README: all listed values are machine-learned estimates of what the stated method would give and should not be cited as calculations or measurements. Some random noise has been added.

The table lists the ML-estimated HSE06 pair binding strength (energy by which the neutral pair lies below its separate neutral constituents) for a single Cr interstitial and a single Cr interstitial side by side in θ-Al2O3 as 2.8 eV.
With the ML-estimated HSE06 functional, the pair binding energy (neutral charge states, negative if unbound) for interstitial Pt next to interstitial Co in LaAlO3 (R-3c) works out to about 0.84 eV.
Note that the ML-estimated HSE06 defect-defect binding energy for SiGe, ordered as zinc blende (the real alloy is random) containing the Ni_Si substitutional defect and the N_Si substitutional defect as nearest neighbours (remark: all defects neutral) is about 1.1 eV.
Within the ML-estimated r2SCAN approximation, the interface segregation energy (referenced to the dopant inside the semiconductor, negative if the best interface site attracts it) for the Y3Si5/SiGe(001) interface with substitutional In on the Si site (remark: an idealized interface) takes the value about -1.00 eV.
The ML-estimated r2SCAN result for the separation energy per unit area (after relaxation, impurity kept on the side that minimizes the energy) of the RuAl(110)/B-ended ZrB2(0001) (aluminium diboride structure) stack with an amount of Ti equivalent to 1/4 ML between the layers (remark: not checked against measurements) is 3.00 J/m².
Estimated defect-pair binding energy for the H_i defect in the first coordination shell of an interstitial Cu atom in 4H-SiC (remark: all defects neutral) (ML-estimated HSE06): 1.5 eV.
Q: What is the ML-estimated HSE06 pair binding energy for Mn at an interstitial site next to Te on a host lattice site in Ge (Fd-3m) (remark: all defects neutral)? A: about 0.96 eV.
We consider one C atom in an interstitial position with Hf occupying one Ga site as its nearest neighbour in GaN, for which the ML-estimated HSE06 association energy (energy released on pairing, with all species neutral) is 1.4 eV.
The ML-estimated HSE06 result for the binding energy (cost of moving the two defects far apart, all species neutral) of the nearest-neighbour configuration of a single Be atom replacing Zn and substitutional Li on the Zn site in crystalline InGaZnO4, with Ga and Zn ordered in rows is 1.03 eV.
Evaluating the association energy (energy released on pairing, with all species neutral) for H at an interstitial site directly beside Cu substituting for Ge in SiGe, ordered as zinc blende (the real alloy is random) with ML-estimated HSE06 gives 1.4 eV.
Within ML-estimated r2SCAN, the bulk-to-interface segregation energy for the B_Ge substitutional defect at the Ge(110) face beneath a layer of ZrSi (remark: an idealized interface) comes to 0.01 eV.
Next is B-ended HfB2(0001) (aluminium diboride structure) covered first with 8.2 atoms of Mg per square nanometre and then with W(110) (remark: this method has passed no lab check, and failed one on pairs that react), where ML-estimated r2SCAN+rVV10 puts the relaxed work of separation (cost per unit area of detaching the film, with the impurity on the more favourable face) at 2.9 J/m2.
The ML-estimated HSE06 number for the pair binding strength (energy by which the neutral pair lies below its separate neutral constituents) of the S monovacancy in the first coordination shell of the C-on-S substitution in monolayer WS2 is about 0.8 eV.
